These calculated values have been blurred a little, so none is exact

{"formula": "baddeleyite-type HfO2", "case": "extra Li atom between lattice sites adjacent to the Sc_Hf substitutional defect", "xc": "approximate HSE06", "remark": "some electrons of Sc_Hf–Li_i(-1) may be the host's own", "ε(0/-1) above the valence band maximum [eV]": 5.67}